ML-r²SCAN with HSE06 band edges gives a nickel-on-boron substitution (Ni$_{B}$) in kotoite (Mg$_{3}$B$_{2}$O$_{6}$) (remark: further charges may be stable) a transition level above valence band (0/-1) of 2.82 eV. ML-HSE06 predicts that a vacant rhenium site (Va$_{Re}$) in BaRe$_{2}$O$_{8}$·H$_{2}$O (P$\bar{1}$, No. 2) (remark: further charges may be stable) has a transition level above valence band (0/-1) of 3.27 eV. ML-HSE06 predicts that a beryllium-on-aluminum substitution (Be$_{Al}$) in AlSr$_{3}$Sb$_{3}$ (Cmce, No. 64) (remark: further charges may be stable) has a transition level above valence band (0/-1) of 0.04 eV. ML-HSE06 gives a vacant tungsten site (Va$_{W}$) in MoWS$_{4}$ (P$\bar{6}$m2, No. 187) (remark: further charges may be stable) a transition level above valence band (0/-1) of 0.48 eV. ML-DD-RSH-CAM predicts that a cobalt-on-indium substitution (Co$_{In}$) in Ga$_{7}$InN$_{8}$ (Cm, No. 8) (remark: further charges may be stable) has a transition level above valence band (0/-1) of 1.79 eV. ML-HSE06 predicts that a chlorine-on-sulfur substitution (Cl$_{S}$) in SnZrS$_{3}$ (Pnma, No. 62) (remark: further charges may be stable) has a transition level above valence band (0/-1) of 1.59 eV. ML-HSE06 predicts that a vacant sodium site (Va$_{Na}$) in CdNa$_{2}$SiSe$_{3}$S (Cm, No. 8) (remark: further charges may be stable) has a transition level above valence band (0/-1) of 0.38 eV. ML-r²SCAN with HSE06 band edges predicts that S on O's site in YMo2SbO9 (C2/c) (remark: further charges may be stable) has a transition level above valence band (0/-1) of 3.53 eV. ML-r²SCAN+rVV10 with HSE06 band edges gives a cadmium-on-gold substitution (Cd$_{Au}$) in Au$_{2}$Se$_{3}$O$_{10}$ (Cmc2$_{1}$, No. 36) (remark: further charges may be stable) a transition level above valence band (0/-1) of 1.27 eV. ML-r²SCAN with HSE06 band edges predicts that an aluminum-on-lead substitution (Al$_{Pb}$) in PbBaF$_{6}$ (R$\bar{3}$, No. 148) (remark: further charges may be stable) has a transition level above valence band (0/-1) of 2.85 eV. ML-HSE06 gives a sulfur self-interstitial (S$_{i}$) in Sc$_{2}$PbS$_{4}$ (Fd$\bar{3}$m, No. 227) (remark: further charges may be stable) a transition level above valence band (0/-1) of 1.20 eV. ML-DD-RSH-CAM predicts that a carbon-on-oxygen substitution (C$_{O}$) in MnPdO$_{3}$ (P2$_{1}$/m, No. 11) (remark: further charges may be stable) has a transition level above valence band (0/-1) of 1.54 eV. ML-r²SCAN with HSE06 band edges gives a magnesium-on-gallium substitution (Mg$_{Ga}$) in AlGaP$_{2}$ (R3m, No. 160) (remark: further charges may be stable) a transition level above valence band (0/-1) of 0.06 eV. ML-HSE06 gives a vacant calcium site (Va$_{Ca}$) in CuCaAs (P6$_{3}$/mmc, No. 194) (remark: further charges may be stable) a transition level above valence band (0/-1) of 0.00 eV. ML-r²SCAN with HSE06 band edges predicts that a nitrogen-on-oxygen substitution (N$_{O}$) in SiS$_{2}$O$_{8}$ (C2/c, No. 15) (remark: further charges may be stable) has a transition level above valence band (0/-1) of 3.17 eV. ML-HSE06 gives a silicon-on-nitrogen antisite defect (Si$_{N}$) in ZnSiN$_{2}$ (I$\bar{4}$2d, No. 122) (remark: further charges may be stable) a transition level above valence band (0/-1) of 2.90 eV.